README: all listed values are machine-learned estimates of what the stated method would give and should not be cited as calculations or measurements. Some random noise has been added.

Method: ML-predicted HSE06; property: complex binding energy (sum of the two neutral formation energies minus that of the neutral pair); structure: a defect pair in rutile TiO2 with Si substituting for Ti next to Cr on the Ti sublattice; value: 0.6 eV.
We report the ML-predicted HSE06 total association energy (energy released when the vacancy and all dopants come together, all species neutral) for the vacancy-dopant cluster GaS3V in Ge as 6.8 eV.
ML-predicted HSE06 | the first-neighbour pair formed by a substitutional La atom and substitutional As on the Si site in silicon (remark: all defects neutral) | binding energy | 2.07 eV
The predicted pair binding strength (energy by which the neutral pair lies below its separate neutral constituents) for one Zr atom in an interstitial position and Pd at an interstitial site on neighbouring sites in Cu2O (Pn-3m), using ML-predicted HSE06, is about 2.0 eV.
ML-predicted r2SCAN | Pd(001) in contact with rock salt-type TiN(001) across an interface containing 4.2 atoms of H per square nanometre (remark: not checked against measurements) | relaxed work of adhesion | 1.7 J/m²
In ML-predicted r2SCAN, the segregation energy per dopant atom associated with the Mo_i defect at an interface site in the VH2 (relaxed from COD 1538936)/Si(001) stack (remark: an idealized interface) is -2.39 eV.
If you need the segregation energy for a single Ag interstitial at the interface of Si(111) with an overlayer of Yb3Ge5 (AlB2 type with ordered vacancies) (remark: an idealized interface), ML-predicted r2SCAN gives -0.18 eV.
ML-predicted r2SCAN segregation energy per dopant atom for an interstitial Ni atom at the plane of contact between YB2 (relaxed from COD 1510853) and Si(001) (remark: an idealized interface): about -1.6 eV.
Turning to Ta5B6 on Si(110) with an extra Zr atom between lattice sites at the interface (remark: an idealized interface), the ML-predicted r2SCAN segregation energy per atom (most stable interface position minus a position inside the semiconductor) amounts to -2.2 eV.
Modelling bulk 2H-WS2 with an extra Mn atom between lattice sites sitting right next to the Sc_i defect with ML-predicted HSE06, one finds that the association energy (energy released on pairing, with all species neutral) is about 1.1 eV.
Our ML-predicted HSE06 estimate of the neutral complex binding energy for the first-neighbour pair formed by substitutional Hf on the Si site and the Na_i defect in β-Si3N4 is 0.8 eV.
For reference, the ML-predicted r2SCAN relaxed adhesion energy (work per area to split the interface, minimized over which surface keeps the impurity) for an interface holding 1.3e15 O atoms per square centimetre between Li(110) and B-ended aluminium diboride-type TiB2(0001) (remark: not checked against measurements) is 0.7 J/m².
Turning to the Hf_i defect at the interface of Si(001) with an overlayer of amorphous Sc0.9Hf0.1O1.55 (remark: an idealized interface; a learned potential made the glass), the ML-predicted r2SCAN segregation energy (final minus initial energy as the dopant leaves the semiconductor interior for the best interface site) amounts to about -1.82 eV.
